Machine-learning estimates (not calculations):

Q: What does ML-HSE give for SrCaMn(SeO4)2 in P-1?
A: The clamped-ion dielectric permittivity ε(∞) is 2.89.

Q: What does ML-r²SCAN give for RaGa2O4 in Cmc21?
A: The clamped-ion dielectric permittivity ε(∞) is 3.33.

Q: What does ML-HSE06, on the structure from r²SCAN give for Sm3AlO6 in P-1?
A: The high-frequency dielectric constant (HSE06) is 3.59.

Q: What does ML-r²SCAN give for ScCd4KTe6 in P-3m1, #164?
A: The electronic part of the relative permittivity at the r²SCAN level is 7.27.

Q: What does ML-HSE06, on the structure from r²SCAN+rVV10 give for WSc6O12 in P6_3, #173?
A: The high-frequency dielectric constant (HSE06) is 4.47.

Q: What does ML-HSE give for Mn3Ca7N2F20 in P1, #1?
A: The clamped-ion dielectric permittivity ε(∞) is 2.51.

Task: estimate the ML-r²SCAN result for SbAgPtS3 in P2_12_12_1, #19.
Answer: clamped-ion dielectric permittivity ε(∞) 11.6

Q: What does ML-r²SCAN give for olivine-type GdNaGeO4?
A: The clamped-ion dielectric permittivity ε(∞) is 3.14.

Task: estimate the ML-r²SCAN result for KSn2H4Br in P21/c.
Answer: electronic part of the relative permittivity at the r²SCAN level 4.48

Q: What does ML-HSE give for Ca2Zn2CN4 in Pnma, #62?
A: The clamped-ion dielectric permittivity ε(∞) is 4.50.

Task: estimate the ML-r²SCAN result for VAg3TeSe3 in Pna2_1, #33.
Answer: clamped-ion dielectric permittivity ε(∞) 9.4

Task: estimate the ML-r²SCAN+U and PBEsol+U result for Ni3TiO5 in P21/m.
Answer: clamped-ion dielectric permittivity ε(∞) 6.17

Task: estimate the ML-r²SCAN and r²SCAN+rVV10 result for C26H16N8O2 in P-1, #2.
Answer: clamped-ion dielectric permittivity ε(∞) 3.41

Q: What does ML-r²SCAN+U and PBEsol+U give for LuCuO3 in P21/c?
A: The clamped-ion dielectric permittivity ε(∞) is 10.7.

Q: What does ML-r²SCAN and r²SCAN+rVV10 give for SnSr3I2 in C2/c, #15?
A: The clamped-ion dielectric permittivity ε(∞) is 7.86.

Task: estimate the ML-r²SCAN and r²SCAN+rVV10 result for CdYCsSe3 in Cmcm, #63.
Answer: clamped-ion dielectric permittivity ε(∞) 5.09

Q: What does ML-r²SCAN give for Mn9UCaSr6O28 in C2/c, #15?
A: The clamped-ion dielectric permittivity ε(∞) is 6.48.

Q: What does ML-HSE give for LaCr4Ga4B7O24 in P1?
A: The clamped-ion dielectric permittivity ε(∞) is 3.65.

Q: What does ML-r²SCAN give for Pt4PbSr4O11 in P-1, #2?
A: The electronic part of the relative permittivity at the r²SCAN level is 6.48.

Q: What does ML-HSE06, on the structure from r²SCAN+U give for LuGdO3 in Pnma, #62?
A: The clamped-ion dielectric permittivity ε(∞) is 4.01.

Q: What does ML-r²SCAN give for ScIn3N4 in Cm?
A: The electronic part of the relative permittivity at the r²SCAN level is 6.89.

Task: estimate the ML-HSE06, on the structure from HSEsol result for ScAm3O6 in R-3.
Answer: high-frequency dielectric constant (HSE06) 4.59

Q: What does ML-r²SCAN give for TeO3 in Fddd, #70?
A: The clamped-ion dielectric permittivity ε(∞) is 3.62.

Q: What does ML-r²SCAN give for cubic double perovskite TaScSr2O6?
A: The electronic part of the relative permittivity at the r²SCAN level is 4.26.

Q: What does ML-HSE give for Cs3K3Li2Tc4O18 in P21?
A: The clamped-ion dielectric permittivity ε(∞) is 2.51.

Q: What does ML-r²SCAN+U and HSE06 give for NiCuKF6 in F-43m, #216?
A: The clamped-ion dielectric permittivity ε(∞) is 3.31.

Q: What does ML-r²SCAN give for Zn2Sr2Li2SiTe3 in Pm, #6?
A: The electronic part of the relative permittivity at the r²SCAN level is 8.4.

Q: What does ML-r²SCAN and PBEsol give for Gd2Te3 in Pnma, #62?
A: The clamped-ion dielectric permittivity ε(∞) is 13.8.

Q: What does ML-r²SCAN give for cubic pyrochlore Tm2Ge2O7?
A: The clamped-ion dielectric permittivity ε(∞) is 4.02.

Task: estimate the ML-r²SCAN result for SnBe2Pr2O7 in P-42_1m, #113.
Answer: electronic part of the relative permittivity at the r²SCAN level 3.76

Q: What does ML-r²SCAN give for Bi8NaCs7S2O14 in I4mm, #107?
A: The clamped-ion dielectric permittivity ε(∞) is 4.49.

Q: What does ML-HSE give for BiTiO4 in Pnc2?
A: The clamped-ion dielectric permittivity ε(∞) is 6.04.